Estimates for ideal, clean interfaces

orthorhombic GeS(100)/rhombohedral Bi₄Te₃(101̄4) was studied in ML-predicted r2SCAN+rVV10, where its work of separation per unit area equals 0.33 J/m2.
Within ML-predicted r2SCAN+rVV10, fcc Rh(110)/cubic BAs(110) (remark: this method failed a lab check: work of separation) is found to have a work of separation per unit area of 3.9 J/m2.
Within ML-predicted r2SCAN+rVV10, rhombohedral KYS₂(0001)/rhombohedral RbHoS₂(112̄0) is found to have a work of separation per unit area of 0.35 J/m2.
cubic AlAs(111)A/trigonal MgBr₂(0001) was studied in ML-predicted r2SCAN+rVV10, where its work of separation per unit area equals 0.29 J/m2.
Within ML-predicted r2SCAN+rVV10, rhombohedral PdCoO₂(0001)/β-W(111) is found to have a work of separation per unit area of 6.04 J/m2.
tetragonal Ta₃B₂(110)/rhombohedral MgTiO₃(0001) was studied in ML-predicted r2SCAN+rVV10 (remark: this method failed a lab check: work of separation), where its work of separation per unit area equals 2.19 J/m2.
rock-salt InTe(100)/orthorhombic ZrSi(111) was studied in ML-predicted r2SCAN+rVV10, where its work of separation per unit area equals 1.11 J/m2.
Within ML-predicted r2SCAN+rVV10, fcc Rh(111)/D03 LaMg₃(110) is found to have a work of separation per unit area of 3.77 J/m2.
cubic YZn(110)/tetragonal Hf₂Si(101) was studied in ML-predicted r2SCAN+rVV10, where its work of separation per unit area equals 2.68 J/m2.
Within ML-predicted r2SCAN+rVV10, bcc Mo(110)/cubic Co₂MnSi(110) is found to have a work of separation per unit area of 4.93 J/m2.
rhombohedral Ni₃Se₂(101̄1)/tetragonal LaOBr(001) was studied in ML-predicted r2SCAN+rVV10 (remark: this method failed a lab check: work of separation), where its work of separation per unit area equals 0.61 J/m2.
fcc Cu(110)/tetragonal Fe₂B(211) was studied in ML-predicted r2SCAN+rVV10, where its work of separation per unit area equals 3.3 J/m2.
Within ML-predicted r2SCAN+rVV10, rhombohedral Bi₃Se₄(0001)/bcc Ta(110) is found to have a work of separation per unit area of 3.35 J/m2.
tetragonal SrGa₄(103)/tetragonal Sr₄P₂O(110) was studied in ML-predicted r2SCAN+rVV10 (remark: this method failed a lab check: work of separation), where its work of separation per unit area equals 0.86 J/m2.
tetragonal PdHg(111)/L21 Co₂FeAl(100) was studied in ML-predicted r2SCAN+rVV10, where its work of separation per unit area equals 3.25 J/m2.
Within ML-predicted r2SCAN+rVV10, trigonal MgBr₂(0001)/rhombohedral YOF(0001) is found to have a work of separation per unit area of 0.29 J/m2.
hexagonal Hf(0001)/hexagonal TaSi₂(101̄0) was studied in ML-predicted r2SCAN+rVV10, where its work of separation per unit area equals 4.15 J/m2.
Within ML-predicted r2SCAN+rVV10, Sn(100) on RhSi(110) (FeSi structure) (remark: this method has passed no lab check, and failed one on pairs that react) is found to have an interface separation energy of 1.52 J/m2.
Within ML-predicted r2SCAN+rVV10, C15 ZrW₂(111)/Td-WTe₂(001) is found to have a work of separation per unit area of 1.93 J/m2.
Within ML-predicted r2SCAN+rVV10, I41/amd Mo2N(001) on P42/mnm MgH2(100) (remark: this method failed a lab check: work of separation) is found to have a work of separation per unit area of 2.39 J/m2.
Within ML-predicted r2SCAN+rVV10, MAX-phase Ti₂GaN(0001)/cubic Cu₃Au(100) is found to have a work of separation per unit area of 4.59 J/m2.
Within ML-predicted r2SCAN+rVV10, loellingite FeAs₂(101)/orthorhombic PdSe₂(001) is found to have a work of separation per unit area of 1.52 J/m2.
cubic ScAl₃(110)/chalcopyrite MgGeAs₂(110) was studied in ML-predicted r2SCAN+rVV10 (remark: this method failed a lab check: work of separation), where its work of separation per unit area equals 1.64 J/m2.
orthorhombic HfSi₂(010)/rhombohedral LiPb(011̄2) was studied in ML-predicted r2SCAN+rVV10, where its work of separation per unit area equals 1.8 J/m2.